CdInPS (space group Pmm2), (001) surface
functional: ML-RPBE
RPBE ΔE_ads(*H): 0.6 eV

RuIr3Se8 (space group P-3m1), (0001) surface
functional: an ML model of the study of adsorption in HSE06+D4 (starting from r2SCAN's structures)
adsorption energy ΔE_O calculated with HSE06+D4: 2.2 eV

Sr3Ni4Al4 (space group I-43m), (310) surface
functional: ML-BEEF-vdW, on RPBE's structures
ΔE_CO* (BEEF-vdW): -2.1 eV

MoGaAl(1 0 0) (space group I41/amd, tetragonal)
functional: ML-RPBE
RPBE ΔE_ads(*C): 2.0 eV

C9H20Cl4N4O2Si(1 0 -1) (space group P21, monoclinic)
functional: an ML model of the study of adsorption in HSE06 (starting from r2SCAN+rVV10's structures)
energy of adsorption of CO from the Heyd–Scuseria–Ernzerhof (HSE06) functional: -0.1 eV

HfTa2C2(1 0 0) (space group Fddd, orthorhombic)
functional: ML-RPBE
*OH adsorption energy ΔE from RPBE: -1.7 eV

Ag2AuIn(1 0 2) (space group I-4m2, tetragonal)
functional: an ML model of the study of adsorption in HSE06+D4 (starting from r2SCAN's structures)
adsorption energy ΔE_S calculated with HSE06+D4: -0.6 eV

Y2Ta5Al14Ga5(0 1 1) (space group Imm2, orthorhombic)
functional: ML-RPBE
*CO adsorption energy ΔE from RPBE: -1.6 eV

GaFe4Os4(1 1 0) (space group I4/mmm, tetragonal)
functional: ML-DFT (r2SCAN)
r2SCAN-calculated oxygen adsorption energy ΔE_O: -0.6 eV

Pb3GeS4(1 0 0) (space group P4/mmm, tetragonal)
functional: ML-RPBE
RPBE ΔE_ads(*O): 1.7 eV

Ta2CuP(0 1 0) (space group P21/m, monoclinic)
functional: ML-RPBE
*NH2 adsorption energy ΔE from RPBE: -1.0 eV

Sc3Mg2Pd(0 1 0) (space group Cmmm, orthorhombic)
functional: ML-RPBE
*OH adsorption energy ΔE from RPBE: -2.3 eV